Machine-learning estimates, not calculations

According to ML-estimated r2SCAN, N in interstitial configuration carrying total charge +3 in 4H-SiC has a hopping barrier for long-range diffusion of 2.21 eV. At the ML-HSE06 level, In interstitial with charge +1 in β-Ga2O3 shows a migration enthalpy of 0.93 eV. According to surrogate r2SCAN, Y_int with charge +3 in anatase TiO2 has a migration energy of 1.24 eV. According to ML-estimated HSE06, Te migration by the interstitial mechanism in Sc2O3 (Ia-3) (bixbyite, charge +4) has a migration barrier of 2.29 eV. According to surrogate HSE06, Hf_int in the +2 charge state in LaAlO3 (rhombohedral) has a long-range migration barrier of 2.3 eV. At the ML-predicted r2SCAN level, the Zr_Si–V_Si complex in charge state -2 in silicon shows a rate-limiting migration barrier of 2.26 eV. At the ML-predicted r2SCAN level, mobile interstitial S in the -2 charge state in Y3Al5O12 (Ia-3d) (garnet) shows a migration barrier of 1.15 eV. At the ML-HSE06 level, the I_O-V_O pair in charge state +1 in polar orthorhombic HfO2 shows an energy barrier for diffusion (excluding formation) of 2.96 eV. At the ML-predicted r2SCAN level, Sr(Co) diffusing via V(Co) in hcp Co shows a migration barrier of 1.47 eV. According to ML-HSE06, C on interstitial sites in charge state +2 in ZrO2 (P42/nmc) (tetragonal) has a kinetic barrier to long-range diffusion of 1.27 eV. According to ML-HSE06, W(i) in the +2 charge state in ZnS (zinc-blende) has a migration energy of 1.31 eV. At the ML-r2SCAN level, Fe migration by the vacancy mechanism in TaN (P-6m2) (WC-type, on Ta's site, paired with a vacancy of Ta) shows a migration energy of 3.08 eV.